# ML estimates (not calculations)

crystal	space group	method	integrated intensity of the strongest infrared absorption band [km/mol]
KBrF4	No. 71	ML-r2SCAN	647
UTi2Pb2S4O6	No. 57	ML-r2SCAN	3108